Surrogate-model predictions

| Compound | Functional | Work of interfacial separation [J m-2] |
|---|---|---|
| Pm$\bar{3}$m YZn(100) with a P4$_2$/mnm RuO$_2$(110) overlayer | ML-predicted r2SCAN+rVV10 | 5.24 |
| Pnnm CuSe2(010) on Fd-3m ZrW2(110) | ML-predicted r2SCAN+rVV10 | 3.76 |